Wherever a method is named below, the value is a machine-learned estimate of what it would give, not a calculation or measurement. Some random noise has been added.

Within the ML-r2SCAN meta-GGA approximation, the interfacial work of separation for an interface holding 6.0 hydrogen atoms per square nanometre between Rh (001) and B-terminated NbB2 (0001) (remark: not checked against measurements) takes the value 3.59 J/m².
The table lists the ML-r2SCAN meta-GGA interfacial dopant segregation energy for a single arsenic atom replacing Si at the boundary between SiGe (110) and a film of TaSi2 (remark: an idealized interface) as -1.1 eV.
We report the ML-HSE06 hybrid DFT E_bind (neutral pair from neutral constituents, > 0 is attractive) for a defect pair of an interstitial platinum atom and an interstitial gold atom in rutile GeO₂ as 2.1 eV.
Modelling the Sc/Ge (100) interface with the Ni_i defect (remark: an idealized interface) with ML-r2SCAN meta-GGA, one finds that the segregation energy per atom (most stable interface position minus a position inside the semiconductor) is -1.11 eV.
